Estimates, from a fitted model

For each compound: ML-estimated static permittivity; ML-estimated bulk modulus B [gigapascals]; ML-estimated band-gap energy [electron volts]
Nd<sub>2</sub>PtBr<sub>2</sub>O<sub>4</sub> 11.7 68 2.39
Ca<sub>2</sub>CuSi<sub>2</sub>O<sub>7</sub> 9.4 100 3.48
Li4SmTaW4O18 16.0 88 3.84
SrBa<sub>3</sub>P<sub>2</sub>O<sub>9</sub> 13.4 77 6.52
Ca<sub>2</sub>Nd<sub>0.99</sub>La<sub>0.01</sub>NbGd<sub>0.018</sub>O<sub>6.04</sub> 28.7 138 4.01
TbTiSbO<sub>6</sub> 19.1 152 3.31
Ba<sub>4</sub>Hf<sub>3</sub>O<sub>10</sub> 29.0 146 5.03
Ca<sub>2</sub>GdTaO<sub>6</sub> 27.4 149 4.75
MgTa2SiO8 17.6 186 4.83
GaCrO<sub>3</sub> 15.6 220 3.14
Si<sub>0.97</sub>Ga<sub>0.03</sub> 11.9 89 1.09
PbBr4 9.2 11.3 2.12
Ca<sub>11</sub>NdNbW<sub>3</sub>O<sub>24</sub> 19.6 117 3.71
Lu0.3Er0.7PO4 8.3 157 8.27
Ba<sub>2</sub>Sb<sub>2</sub>O<sub>7</sub> 14.9 131 3.83
Fe<sub>1.9</sub>Yb<sub>0.1</sub>O<sub>3</sub> 23.0 199 2.15